{"compound": "Mg10Ga3Sn5Pd20Au2", "space_group": "Pm", "system": "(20-1) surface plane", "method": "ML-r²SCAN", "surface energy [J m-2]": 1.1}